Machine-learning estimates, not calculations

Formula; Method; Remark; Result
fcc Rh (110) on top of tetragonal InGaP2 (100) [zincblende (110)]; ML-estimated r2SCAN+rVV10; this method failed a lab check: work of separation; work of separation (WoS) 3.37 J/m^2
Pb (001)/MoB2 (10−14) (rhombohedral MoB2 type) stack; ML-estimated r2SCAN+rVV10; this method has passed no lab check, and failed one on pairs that react; interfacial cleavage energy 1.62 J/m^2
tetragonal V3B2 (201) on top of cubic PbS (110); ML-estimated r2SCAN+rVV10; this method failed a lab check: work of separation; work of separation (WoS) 2.47 J/m^2
tetragonal W2B (211) on top of hexagonal WN (10-10); ML-estimated r2SCAN+rVV10; -; work of separation (WoS) 2.96 J/m^2
rhombohedral Ni3Se2 (01-12) on top of tetragonal AgGaSe2 (103); ML-estimated r2SCAN+rVV10; this method failed a lab check: work of separation; work of separation (WoS) 0.91 J/m^2
trigonal TiSe2 (0001) on top of cubic PtAl (111); ML-estimated r2SCAN+rVV10; -; work of separation (WoS) 1.13 J/m^2
tetragonal MnGa (001) on top of hexagonal InN (11-20); ML-estimated r2SCAN+rVV10; this method failed a lab check: work of separation; work of separation (WoS) 2.68 J/m^2
tetragonal Ni2B (101) on top of CrB-type NiB (110); ML-estimated r2SCAN+rVV10; -; work of separation (WoS) 4.17 J/m^2
α-Al (100) on top of orthorhombic YGe (010); ML-estimated r2SCAN+rVV10; -; work of separation (WoS) 1.88 J/m^2
V (110)/B-terminated ZrB2 (0001) (aluminium diboride type) stack; ML-estimated r2SCAN+rVV10; this method has passed no lab check, and failed one on pairs that react; interfacial cleavage energy 6.8 J/m^2
tetragonal TiAl (101) on top of tetragonal Zr9S2 (101); ML-estimated r2SCAN+rVV10; -; work of separation (WoS) 3.06 J/m^2
hexagonal TaSi2 (10-10) on top of triclinic Te3SeO8 (001); ML-estimated r2SCAN+rVV10; this method failed a lab check: work of separation; work of separation (WoS) 2.59 J/m^2
cubic Nb3Pt (110) on top of cubic Fe (110); ML-estimated r2SCAN+rVV10; -; work of separation (WoS) 4.91 J/m^2
ferroelectric orthorhombic HfO2 (100) on top of trigonal Er2O2Se (0001); ML-estimated r2SCAN+rVV10; -; work of separation (WoS) 1.4 J/m^2
monoclinic ZrTe3 (001) on top of cubic GaSb (100); ML-estimated r2SCAN+rVV10; this method failed a lab check: work of separation; work of separation (WoS) 0.39 J/m^2
fcc Cu (100) on top of trigonal La2O2Se (01-11); ML-estimated r2SCAN+rVV10; this method failed a lab check: work of separation; work of separation (WoS) 1.13 J/m^2
TaN (11-20) (P-6m2) on top of cubic YN (100); ML-estimated r2SCAN+rVV10; this method failed a lab check: work of separation; work of separation (WoS) 2.08 J/m^2
cubic CoSi (110) on top of rhombohedral Bi3Se4 (0001); ML-estimated r2SCAN+rVV10; -; work of separation (WoS) 1.06 J/m^2
antifluorite Na2Te (110) on top of rhombohedral MnTiO3 (10-14); ML-estimated r2SCAN+rVV10; -; work of separation (WoS) 0.93 J/m^2
face-centered cubic Ag (110) on top of hexagonal AlB2 (10-12); ML-estimated r2SCAN+rVV10; -; work of separation (WoS) 2.04 J/m^2
tetragonal CoSn2 (101) on top of bcc Nb (111); ML-estimated r2SCAN+rVV10; -; work of separation (WoS) 3.23 J/m^2
tetragonal Rb2HgO2 (001) on top of tetragonal AlInAs2 (100) [zincblende (110)]; ML-estimated r2SCAN+rVV10; -; work of separation (WoS) 0.27 J/m^2
cubic LaZn (100) on top of monoclinic ZrS3 (001); ML-estimated r2SCAN+rVV10; this method failed a lab check: work of separation; work of separation (WoS) 2.42 J/m^2
α-CdP2 (100) on top of tetragonal CuAlS2 (110); ML-estimated r2SCAN+rVV10; -; work of separation (WoS) 0.79 J/m^2